Sm2MgSnO6 [R-3] by ML-DFT-r2SCAN -> isotropic average of the lattice thermal conductivity tensor at 300 K without isotopic disorder (phonon Boltzmann equation, r2SCAN meta-GGA) 2.27 W/(m·K)
SbBiSe3 [No. 162], at 300 K by ML-r2SCAN+rVV10 -> lattice thermal conductivity without isotope scattering 1.53 W/(m·K)
Cd2Ga4SiTe10 [No. 82], temperature: 300 by ML-DFT-r2SCAN -> isotropic average of the lattice thermal conductivity tensor at 300 K without isotopic disorder (phonon Boltzmann equation, r2SCAN meta-GGA) 2.40 W/(m·K)
Li6LaAsP2 [No. 6], temperature: 300 by ML-r2SCAN+rVV10 -> isotropic average of the lattice thermal conductivity tensor at 300 K without isotopic disorder (phonon Boltzmann equation, r2SCAN meta-GGA) 2.13 W/(m·K)
Be3SiBi2Se7 [No. 8] by ML-r2SCAN+rVV10 -> isotropic average of the lattice thermal conductivity tensor at 300 K without isotopic disorder (phonon Boltzmann equation, r2SCAN meta-GGA) 2.51 W/(m·K)
LaSb3O9 [No. 187] by ML-DFT-r2SCAN -> isotropic average of the lattice thermal conductivity tensor at 300 K without isotopic disorder (phonon Boltzmann equation, r2SCAN meta-GGA) 9.4 W/(m·K)
Rb2GeSi6O15 [No. 31], temperature: 300 by ML-DFT-r2SCAN -> isotropic average of the lattice thermal conductivity tensor at 300 K without isotopic disorder (phonon Boltzmann equation, r2SCAN meta-GGA) 1.19 W/(m·K)
AgCd2GaO4 [No. 31] by ML-DFT-r2SCAN -> isotropic average of the lattice thermal conductivity tensor at 300 K without isotopic disorder (phonon Boltzmann equation, r2SCAN meta-GGA) 1.16 W/(m·K)
Ta2O5 [No. 12], at 300 K by ML-DFT-r2SCAN -> lattice thermal conductivity without isotope scattering 10.5 W/(m·K)
ordered SrSi0.5Sn0.5Se3 [No. 1], at 300 K by ML-DFT-r2SCAN -> lattice thermal conductivity without isotope scattering 0.46 W/(m·K)
ordered Mg0.125Hg0.875Be2Te0.375S2.625 [No. 68], temperature: 300 by ML-r2SCAN+rVV10 -> isotropic average of the lattice thermal conductivity tensor at 300 K without isotopic disorder (phonon Boltzmann equation, r2SCAN meta-GGA) 2.61 W/(m·K)
TmSbO4 [No. 2], at 300 K by ML-DFT-r2SCAN -> lattice thermal conductivity without isotope scattering 5.2 W/(m·K)
Mg14CdSnO16 [R3m] by ML-DFT-r2SCAN -> isotropic average of the lattice thermal conductivity tensor at 300 K without isotopic disorder (phonon Boltzmann equation, r2SCAN meta-GGA) 9.3 W/(m·K)
BaY4MnS8 [No. 164], at 300 K by ML-DFT-r2SCAN -> lattice thermal conductivity without isotope scattering 1.51 W/(m·K)
K9Na3Fe6Si2Ge4O36 [No. 43], at 300 K by ML-DFT-r2SCAN -> lattice thermal conductivity without isotope scattering 0.94 W/(m·K)
CoGaCrO4 [No. 91], at 300 K by ML-r2SCAN+U -> lattice thermal conductivity without isotope scattering 26.6 W/(m·K)